These calculated values have been blurred a little, so none is exact.

At the approximate DFT (r2SCAN) level, the diffusional activation energy for Zn migration by the vacancy mechanism in Nb (Im-3m, bcc, on Nb's site, paired with a vacancy of Nb) is about 3.06 eV.
Within approximate DFT (r2SCAN), the diffusional activation energy for the indium–vacancy pair moving on the niobium sublattice in Nb comes to about 3.7 eV.
The value we adopt for the approximate DFT (r2SCAN) diffusional activation energy of the titanium–vacancy pair moving on the rhodium sublattice in Rh is about 3.29 eV.
Note that the approximate DFT (r2SCAN) diffusional activation energy for the molybdenum–vacancy pair moving on the silver sublattice in Ag is 1.52 eV.
[approximate DFT (r2SCAN)] The diffusional activation energy for the germanium–vacancy pair moving on the tungsten sublattice in W is 5.39 eV.
For Re migration by the vacancy mechanism in Rh (Fm-3m, fcc, on Rh's site, paired with a vacancy of Rh), the diffusional activation energy expected from approximate DFT (r2SCAN) is about 4.2 eV.
The approximate DFT (r2SCAN) value of the diffusional activation energy for Mg migration by the vacancy mechanism in Mo (Im-3m, bcc, on Mo's site, paired with a vacancy of Mo) is about 3.65 eV.
Note on Co migration by the vacancy mechanism in Rh (Fm-3m, fcc, on Rh's site, paired with a vacancy of Rh): diffusional activation energy with approximate DFT (r2SCAN) is 3.48 eV.
Modelling the copper–vacancy pair moving on the aluminum sublattice in Al with approximate DFT (r2SCAN), one finds that the diffusional activation energy is 2.06 eV.
Based on approximate DFT (r2SCAN), the diffusional activation energy for the copper–vacancy pair moving on the aluminum sublattice in Al is estimated at 1.11 eV.
This section concerns the magnesium–vacancy pair moving on the titanium sublattice in Ti (P63/mmc, No. 194, hcp), whose diffusional activation energy in approximate DFT (r2SCAN) is about 2.7 eV.
For the cobalt–vacancy pair moving on the copper sublattice in Cu, the approximate DFT (r2SCAN) diffusional activation energy is 1.86 eV.
We report the approximate DFT (r2SCAN) diffusional activation energy for the zinc–vacancy pair moving on the rhodium sublattice in Rh as 3.50 eV.
The approximate DFT (r2SCAN) number for the diffusional activation energy of Zr migration by the vacancy mechanism in Al (Fm-3m, fcc, on Al's site, paired with a vacancy of Al) is about 1.89 eV.
In the approximate DFT (r2SCAN) description of the molybdenum–vacancy pair moving on the ruthenium sublattice in Ru, the diffusional activation energy is about 5.1 eV.
For the indium–vacancy pair moving on the molybdenum sublattice in Mo, we find the approximate DFT (r2SCAN) diffusional activation energy to be 4.3 eV.
Our approximate DFT (r2SCAN) estimate of the diffusional activation energy for the aluminum–vacancy pair moving on the silver sublattice in Ag is 1.27 eV.
